Surrogate-model predictions

ML-HSE06 predicts that Cu in an interstitial position complexed with F in an interstitial position in diamond cubic Si (Fd-3m) (remark: shallow levels aren't counted) has a (2+/0) CTL above the VBM of 0.27 eV.
estimated r2SCAN predicts that migration of the He interstitial in TiN (Fm-3m) (rock-salt) has a migration barrier of 0.64 eV.
ML-estimated HSE06 predicts that Se on the As site complexed with Ti on the Ga site in zinc-blende GaAs (F-43m) (remark: shallow levels aren't counted) has a (2+/+) CTL below the CBM of 1.2 eV.
surrogate HSE06 predicts that Al on the Zn site complexed with Sr on the Ga site in InGaZnO4 (P2/m) (an ordered alloy) has an E_bind (> 0 is attractive) for (Al_{Zn}–Sr_{Ga})^{+} from Al_{Zn}^{+} + Sr_{Ga}^{0} of 0.17 eV.